# Approximate values from a learned model for known or invented materials (not first-principles results)

ML-r²SCAN+rVV10 run on AlIrSe3 (#160), temperature: 300 finished: directionally averaged lattice thermal conductivity κl at 300 K for a monoisotopic composition (Peierls–Boltzmann equation, r2SCAN) = 28.2 W/m·K
ML-r²SCAN+D4 run on Ge8O7S (#2) finished: directionally averaged lattice thermal conductivity κl at 300 K for a monoisotopic composition (Peierls–Boltzmann equation, r2SCAN) = 4.8 W/m·K
ML-r²SCAN run on Sc2HfO5 (#63) finished: directionally averaged lattice thermal conductivity κl at 300 K for a monoisotopic composition (Peierls–Boltzmann equation, r2SCAN) = 12.0 W/m·K
ML-r²SCAN run on SrHo2MgZnTe6 (#115), temperature: 300 finished: directionally averaged lattice thermal conductivity κl at 300 K for a monoisotopic composition (Peierls–Boltzmann equation, r2SCAN) = 1.42 W/m·K